* Ti10V2Ag21Rh21 in #63: ML-r²SCAN interband ε2 (5 eV) 6.4
* Ca6NaMg2 in #189: ML-r²SCAN interband ε2 (5 eV) 2.3
* Cd6Be2In in Immm: ML-r²SCAN interband ε2 (5 eV) 1.6
* MgAu6Ga5 in #65: ML-r²SCAN interband ε2 (5 eV) 3.4